| formula | theory | density ρ [g cm⁻³] |
|---|---|---|
| Si–As–Sb–Te glass (17 at.% Si, 29 at.% As, 14 at.% Sb and 40 at.% Te) | an ML model of a learned potential | 4.95 |
| amorphous Ga41Ge59 | an ML model of a learned potential | 4.86 |
| Ga–Si–Te–Se glass (23 at.% Ga, 12 at.% Si, 42 at.% Te and 23 at.% Se) | an ML model of a learned potential | 4.56 |
| silicon yttrium aluminum oxide glass (Y/(Si+Y+Al) = 0.12, Al/(Si+Y+Al) = 0.04) | an ML model of a learned potential | 2.52 |
| Si-Sr-O-N glass (cation ratio Si:Sr = 62:38, N/(N+O) = 0.35) | an ML model of a learned potential | 3.47 |
| Ti-Te-O-N glass (cation ratio Ti:Te = 71:29, N/(N+O) = 0.33) | an ML model of a learned potential | 4.67 |
| SiMgScOx glass (Si:Mg:Sc = 58:22:20) | an ML model of a learned potential | 2.67 |
| amorphous Ge15Sb8Te45Se32 | an ML model of a learned potential | 5.02 |
| ScSiTiOx glass (Sc:Si:Ti = 54:33:13) | an ML model of a learned potential | 3.28 |
| AlSiLaOx glass (Al:Si:La = 53:43:4) | an ML model of a learned potential | 2.72 |
| Si-Al-O-N glass (cation ratio Si:Al = 90:10, N/(N+O) = 0.37) | an ML model of a learned potential | 2.63 |
| Ge–As–Te–S glass (16 at.% Ge, 6 at.% As, 41 at.% Te and 37 at.% S) | an ML model of a learned potential | 4.16 |
| Ga–As–S glass (16 at.% Ga, 12 at.% As and 72 at.% S) | an ML model of a learned potential | 2.74 |
| AlLaSiOx glass (Al:La:Si = 48:38:14) | an ML model of a learned potential | 4.34 |
| amorphous Ge35Se43Te22 | an ML model of a learned potential | 4.56 |
| SiScTaOx glass (Si:Sc:Ta = 64:31:5) | an ML model of a learned potential | 2.88 |
| silicon yttrium oxide glass (Y/(Si+Y) = 0.18) | an ML model of a learned potential | 2.68 |
| Si-Al-Y-O-N glass (cation ratio Si:Al:Y = 68:19:13, N/(N+O) = 0.06) | an ML model of a learned potential | 2.74 |
| amorphous As12Si7Se52Te29 | an ML model of a learned potential | 4.50 |
| AlYSiOx glass (Al:Y:Si = 54:30:16) | an ML model of a learned potential | 3.59 |
| MgAlSiSrOx glass (Mg:Al:Si:Sr = 50:24:17:9) | an ML model of a learned potential | 3.03 |
| Ga–As–Te glass (16 at.% Ga, 8 at.% As and 76 at.% Te) | an ML model of a learned potential | 5.47 |
| amorphous Sb82Al18 oxide | an ML model of a learned potential | 4.24 |
| Si-Al-O-N glass (cation ratio Si:Al = 90:10, N/(N+O) = 0.28) | an ML model of a learned potential | 2.54 |